## Mn2VO3(AsO4) (Cm), (010) surface
ML-r2SCAN+U results
mean in-plane tensile surface stress: 0.3 N/m

## Al2SnSe (I-42d), (001) surface
ML-r2SCAN+rVV10 results
mean in-plane tensile surface stress: 0.1 N/m

## YPdSb (F-43m), (110) surface
ML-r2SCAN meta-GGA results
mean in-plane tensile surface stress: 1.2 N/m

## Cr2GeSe4 (Fd-3m), (110) surface
ML-r2SCAN meta-GGA results
mean in-plane tensile surface stress: 0.7 N/m

## Pb7GeS8 (Fm-3m), (331) surface
ML-r2SCAN+rVV10 results
mean in-plane tensile surface stress: 0.0 N/m

## RuAsS (P213), (100) surface
ML-r2SCAN meta-GGA results
mean in-plane tensile surface stress: 0.3 N/m

## Ca2CePtO6 (Fm-3m), (100) surface
ML-r2SCAN meta-GGA results
mean in-plane tensile surface stress: 0.7 N/m

## LaAlSi (Cmcm), (001) surface
ML-r2SCAN meta-GGA results
mean in-plane tensile surface stress: 1.1 N/m

## Sn2ZnMo (P63/mmc), (10-12) surface
ML-r2SCAN meta-GGA results
mean in-plane tensile surface stress: 1.0 N/m

## MnCuBi (F-43m), (100) surface
ML-r2SCAN meta-GGA results
mean in-plane tensile surface stress: -0.1 N/m

## Rh6Ge4B (P63/mmc), (10-10) surface
ML-r2SCAN meta-GGA results
mean in-plane tensile surface stress: 1.3 N/m

## ErIr2B2 (C2/c), (11-1) surface
ML-r2SCAN meta-GGA results
mean in-plane tensile surface stress: 2.0 N/m